Estimates, from a fitted model

For each compound: ML-estimated total thermal conductivity [W/m·K]; ML-estimated formation enthalpy [eV/atom]
Si3FeAs4 6.5, -0.18
Sb2TeSe 0.72, -0.18
Li2SiF6 (lithium hexafluorosilicate) 3.92, -3.4
P21/c TeCl 1.14, -0.36
BaAs0.7P0.3Se3 0.62, -1.1
CeSi0.08Ge1.92Ir2 4.00, -0.8
Zn0.56Mg0.44S 5.5, -1.3
MgAg0.95Sb0.8Bi0.2 1.83, -0.27
BeZn3Si4As8 12.3, -0.25
CuCr1.23Sn0.77S4 1.34, -0.70
Nd2Mn2O7 3.96, -2.9
NaAlGe3O8 2.73, -2.3
Bi4Si3S12 0.90, -0.54
In3As2O8 2.25, -1.7
Nd(TmS2)3 1.55, -2.3
Sr3As3Pd 1.47, -1.1
Gd2Hf2S7 1.01, -2.0
BAu3Se4 1.02, -0.02
BrLiO3 1.43, -0.74
KSbO2 2.01, -1.7
SrYGaO4 3.12, -3.2
TaAg3Se1.06S2.94 0.71, -0.52
MgSnAs2 5.6, -0.37
Cs3ScI6 0.472, -1.7
P42/mnm KAg5Te3 0.206, -0.33
TmAgAs2 16.7, -0.77
Ga3AgO5 5.8, -1.9
Cu0.55Ag0.396K0.004InTe2 1.60, -0.31
Rb2SnI4F2 0.496, -1.6
NaLu(WO4)2 2.85, -2.7
Sr4GdBi3O10 1.11, -2.4
Ga2GeO4 3.25, -2.0